# Properties predicted by machine learning

Calculations on amorphous Sb79Y21 oxynitride with 17% N with ML-DFT (r2SCAN) (remark: a learned potential made the glass) yield a predicted gap with tail states of 2.4 eV.

With ML-hybrid DFT (HSE06), we obtain for amorphous Ge10S90 (remark: a learned potential made the glass) a predicted gap without tail states of 3.3 eV.

Calculations on amorphous Si53La42Hf5 oxynitride with 14% N with ML-hybrid DFT (HSE06) (remark: a learned potential made the glass) yield a predicted gap with tail states of 4.8 eV.

With ML-r2SCAN+D3, we obtain for amorphous As71Se29 (remark: a learned potential made the glass) a predicted gap without tail states of 1.4 eV.

Calculations on glassy 44.7SiO2·37.6MgO·15.3Ta2O5·2.4La2O3 with ML-DFT (r2SCAN) (remark: a learned potential made the glass) yield a predicted gap with tail states of 4.0 eV.

With ML-DFT (r2SCAN), we obtain for glassy 32Al2O3·24.2La2O3·43.8GeO2 (remark: a learned potential made the glass) a predicted gap with tail states of 4.1 eV.

With ML-r2SCAN+D3, we obtain for glassy Ge13Si5Te75Se7 (remark: a learned potential made the glass) a predicted gap without tail states of 1.0 eV.

Calculations on glassy Ge15Si11As16Se58 with ML-r2SCAN+D3 (remark: a learned potential made the glass) yield a predicted gap without tail states of 1.8 eV.

Calculations on glassy Ge27Se42S31 with ML-r2SCAN+D3 (remark: a learned potential made the glass) yield a predicted gap without tail states of 2.0 eV.

Calculations on glassy Ge26Si15Te59 with ML-hybrid DFT (HSE06) (remark: a learned potential made the glass) yield a predicted gap without tail states of 1.4 eV.

Calculations on glassy Ge46As17Se4S33 with ML-r2SCAN+D3 (remark: a learned potential made the glass) yield a predicted gap without tail states of 1.4 eV.

Calculations on glassy Ge37Te41S22 with ML-hybrid DFT (HSE06) (remark: a learned potential made the glass) yield a predicted gap without tail states of 1.5 eV.